Compound & Symmetry & Theory & Result \\
\hline
Sr2NCl & R-3m & ML-r2SCAN+rVV10 and r2SCAN & absolute infrared intensity of the most intense band 1738 km/mol \\
orthorhombic PdAs3 & Pmm2 & ML-r²SCAN & absorptive part of the interband relative permittivity at 1.5 eV 25.2 \\